1. Na2MgBe2O4 (Pm): ML-r²SCAN estimated bandgap energy 3.86 eV
2. KHg2AlTe4(0001) slab (#152): ML-r²SCAN ionization potential (IP) 4.75 eV